Calculated results with some random noise added

approximate HSE06 predicts that the Nb-on-Hf substitution and one O atom in an interstitial position on neighbouring sites in monoclinic HfO2 has a binding energy (positive if they attract) (between neutral defects) of 1.43 eV.
approximate HSE06 predicts that the Ti_Al-Zr_Al pair in wurtzite AlN has a transition level above valence band (0/-1) of 4.42 eV.
approximate HSE06 predicts that vacancy-mediated Bi diffusion in SiC (F-43m) (3C, on Si's site, paired with a vacancy of Si, charge -1, unpaired electrons: 2) (remark: The final single points moved r2SCAN's barrier by +0.19 eV, so it depends on the k-points, or on which electronic state a run finds; At the lowest form or the saddle a carrier is only weakly bound, and spreads over much of the supercell; In HSE06 the form with 0 unpaired electrons is 0.09 eV lower, and its own barrier is 4.93 eV) has a diffusion barrier (in all three dimensions) of 4.35 eV.
approximate HSE06 predicts that the first-neighbour pair formed by C occupying one O site and one Sr atom in place of a host Hf atom in HfZrO4 (Pc) (an ordered alloy) (remark: C_O–Sr_Hf(+4) may not be converged; the host may rearrange around C_O–Sr_Hf(+2)) has a +4/+2 level relative to the VBM of 3.23 eV.